| formula | symmetry | system | theory | remark | result |
|---|---|---|---|---|---|
| InSnMoO₆ | P4₂nm | - | ML-r2SCAN+U | - | formation energy -1.95 eV/atom |
| Pr₂SnSi₂S₈ | Cc | F_S, in the growth environment that most promotes this defect | ML-r2SCAN+rVV10 with HSE06 band edges | further charges may be stable | formation energy with the Fermi level at midgap 0.78 eV |
| BiAsSe3 | P-62m | - | ML-r2SCAN and HSE06 | - | total (electronic + ionic) dielectric constant 92 |
| YPt₂ | I4₁/amd | - | ML-DFT-r2SCAN | - | average linear thermal expansion coefficient at room temperature 9.5 ×10⁻⁶ K⁻¹ |
| Sr₂PtZn₇ | P-4m2 | - | ML-DFT-r2SCAN | - | ρ(300 K) 22.6 μΩ cm |
| Ti₂PdMn | P4/mmm | - | ML-DFT-r2SCAN | - | estimated bandgap energy 0.00 eV |
| B impurity in Ir at T = 450 K | - | - | ML-DFT-r2SCAN | - | grain boundary segregation free energy -1.70 eV |
| Cs3Pa3InSnBr20Cl | P21 | - | ML-r2SCAN+rVV10 | - | formation energy -1.61 eV/atom |
| Ba3Sn2As4 | P21/c | As on Ba's site | ML-DFT-HSE06 | further charges may be stable | charge-state transition level (+/0) referenced to the VBM 0.68 eV |
| SrGaAlS₄ | P4/nbm | F_S, in the growth environment that most promotes this defect | ML-r2SCAN with HSE06 band edges | further charges may be stable | formation energy with the Fermi level at midgap 1.01 eV |
| Bi₂TeO₆ (110)/niobium pentoxide (001) heterojunction, fit 2 | - | - | ML-r2SCAN+rVV10 with HSE06 band edges | - | E_v(film) - E_v(substrate) 0.30 eV |
| Fr2NaUCl6 | Fm-3m | - | ML-r2SCAN+U+rVV10 | - | electron effective mass m* 1.63 m₀ |